Neural-network predictions for known or invented materials (not calculations).

We ran ML-DFT-r2SCAN on the (011) BiIrO₅ surface in P2/c and found that its surface energy is 0.45 J/m2.